In place of calculations or measurements, all entries below give a machine-learned model's estimate of what the named method would yield. Some random noise has been added.

For reference, the ML-predicted r2SCAN interface segregation energy for the Mg_Si substitutional defect at the interface that Si(110) forms with YZn (remark: an idealized interface) is -3.2 eV.
Method: ML-predicted r2SCAN; property: interface segregation energy (lowest-energy interface site minus semiconductor bulk site); structure: an extra Cr atom between lattice sites placed at the VGe2-on-Si(111) interface (remark: an idealized interface); value: -2.68 eV.
For the incremental binding energy (separate cluster and interstitial minus the combined complex, all neutral) of the Cr_i defect held at the dopant-decorated vacancy Sb2V in germanium, ML-predicted HSE06 yields 2.77 eV.
In the ML-predicted r2SCAN description of substitutional Se on the Si site at the interface of Si(111) with an overlayer of TaRu (relaxed from COD 1523017) (remark: an idealized interface), the segregation energy per dopant atom is -1.94 eV.
Estimated neutral-pair binding energy (positive when the pair is more stable than its separate neutral parts) for a single C interstitial directly beside the vanadium-on-Ga substitution in In0.5Ga0.5As, with In and Ga in alternate (001) planes (the real alloy is mostly random) (ML-predicted HSE06): about 2.0 eV.
For the relaxed work of separation for the Ir(111)/Al-ended Ti3AlC2(0001) (312 MAX structure) interface with C at a coverage of 0.89 ML (remark: not checked against measurements), the ML-predicted r2SCAN value is about 1.6 J/m2.
